# Predictions of a model fitted to DFT

## TiB on GaN(10-10)
ML-r2SCAN with HSE06 band edges results
remark: this method failed a lab check
n-type barrier height: 0.71 eV